Surrogate-model predictions

- HfO2 (#29), V_O-W_Hf complex: estimated HSE06 hybrid DFT (remark: shallow levels aren't counted) transition level above valence band (-4/-6) 5.83 eV
- ordered Hf0.5Zr0.5O2 (#7), C_i-Be_i complex, ordered alloy: estimated HSE06 hybrid DFT (remark: shallow levels aren't counted) transition level above valence band (+2/0) 3.09 eV
- sapphire (Al2O3), defect pair of the vanadium interstitial and a native O interstitial: ML-estimated HSE06 hybrid DFT (remark: shallow levels aren't counted) transition level above valence band (+1/0) 3.68 eV
- m-ZrO2, P_Zr-B_Zr complex: ML-estimated HSE06 hybrid DFT (remark: shallow levels aren't counted) transition level above valence band (+2/+1) 0.74 eV
- 3C-SiC (#216), Na_i-H_i complex: ML-predicted HSE06 hybrid DFT (remark: shallow levels aren't counted) transition level above valence band (+2/0) 1.22 eV